Machine-learning estimates, not calculations

We ran ML-HSE on a chlorine–indium defect pair (Cl_N–In_Ga) in GaN (remark: shallow levels aren't counted) and found that its transition level below conduction band (+2/0) is 0.31 eV.
We ran surrogate HSE on Ba on Zr's site next to Ca on Zr's site in monoclinic ZrO2 (P21/c) (remark: shallow levels aren't counted) and found that its transition level below conduction band (-2/-4) is 2.94 eV.
When a molybdenum–zinc defect pair (Mo_Zn–Zn_i) in ZnO is calculated with estimated HSE (remark: shallow levels aren't counted), the transition level below conduction band (+4/+3) is 1.66 eV.
We ran surrogate HSE on an indium–rhenium defect pair (In_Ga–Re_Ga) in GaAs (remark: shallow levels aren't counted) and found that its transition level below conduction band (+2/+1) is 1.12 eV.
When an iron–vacancy defect pair (Fe_In–Vac_In) in c-In2O3 is calculated with ML-HSE (remark: shallow levels aren't counted), the transition level below conduction band (+1/0) is 1.66 eV.
When F on S's site next to Mg on Mo's site in 2H-MoS2 (P63/mmc) is calculated with ML-estimated HSE (remark: shallow levels aren't counted), the transition level below conduction band (-1/-2) is 0.65 eV.
When La on Ga's site next to Mg on Ga's site in CuAu-I ordered InGaAs2 (P-4m2) (an ordered alloy) is calculated with estimated HSE (remark: shallow levels aren't counted), the transition level below conduction band (0/-1) is 0.57 eV.
When Zr on W's site next to interstitial H in 2H-WS2 (P63/mmc) is calculated with ML-estimated HSE (remark: shallow levels aren't counted), the transition level below conduction band (0/-1) is 1.49 eV.
We ran estimated HSE on a niobium–tungsten defect pair (Nb_Hf–W_Hf) in monoclinic HfO2 (P21/c, No. 14) (remark: shallow levels aren't counted) and found that its transition level below conduction band (-1/-2) is 0.59 eV.
When a beryllium–nitrogen defect pair (Be_Sn–N_O) in rutile SnO2 is calculated with ML-HSE (remark: shallow levels aren't counted), the transition level below conduction band (+5/+4) is 2.58 eV.
We ran surrogate HSE on a copper–hydrogen defect pair (Cu_Ga–H_i) in GaP (remark: shallow levels aren't counted) and found that its transition level below conduction band (0/-1) is 1.96 eV.
We ran ML-estimated HSE on a titanium–chlorine defect pair (Ti_Si–Cl_i) in 4H-SiC (remark: shallow levels aren't counted) and found that its transition level below conduction band (0/-1) is 0.64 eV.
When an aluminum–bromine defect pair (Al_Zn–Br_Se) in ZnSe is calculated with surrogate HSE (remark: shallow levels aren't counted), the transition level below conduction band (+2/0) is 0.12 eV.
When a vacancy of Hf next to a vacancy of O in HfSiO4 (I41/amd) is calculated with surrogate HSE (remark: shallow levels aren't counted), the transition level below conduction band (0/-2) is 5.46 eV.
We ran ML-predicted HSE on a fluorine–fluorine defect pair (F_O–F_i) in HfZrO4 (Pc, No. 7) (ordered mixed crystal) (remark: shallow levels aren't counted) and found that its transition level below conduction band (0/-2) is 0.33 eV.
When a nitrogen–iron defect pair (N_O–Fe_i) in Si2N2O (Cmc21, No. 36) is calculated with ML-HSE (remark: shallow levels aren't counted), the transition level below conduction band (+1/0) is 4.53 eV.
When a chlorine–fluorine defect pair (Cl_N–F_i) in h-BN is calculated with ML-predicted HSE (remark: shallow levels aren't counted), the transition level below conduction band (+1/0) is 0.79 eV.
When an aluminum–lithium defect pair (Al_Si–Li_Zr) in ZrSiO4 (I41/amd, No. 141) is calculated with surrogate HSE (remark: shallow levels aren't counted), the transition level below conduction band (-2/-3) is 4.42 eV.
When a carbon–sodium defect pair (C_i–Na_i) in wurtzite BeO (P63mc, No. 186) is calculated with ML-predicted HSE (remark: shallow levels aren't counted), the transition level below conduction band (-1/-3) is 0.2 eV.
We ran ML-predicted HSE on a beryllium–potassium defect pair (Be_Si–K_i) in low quartz (SiO2) (remark: shallow levels aren't counted) and found that its transition level below conduction band (+1/0) is 6.45 eV.
We ran surrogate HSE on a phosphorus–zinc defect pair (P_Al–Zn_Al) in AlN (remark: shallow levels aren't counted) and found that its transition level below conduction band (+1/-1) is 1.19 eV.
When a carbon–chlorine defect pair (C_La–Cl_O) in A-La2O3 is calculated with estimated HSE (remark: shallow levels aren't counted), the transition level below conduction band (-3/-4) is 1.11 eV.
We ran ML-predicted HSE on a rhenium–zirconium defect pair (Re_In–Zr_In) in InP (remark: shallow levels aren't counted) and found that its transition level below conduction band (+2/+1) is 0.6 eV.